SrTe2F10 in C2/c, La on Sr's site, in the growth that favours it most | ML-r2SCAN+rVV10 with HSE06 band edges (remark: further charges may be stable) | formation energy with Fermi level in mid gap: 0.45 eV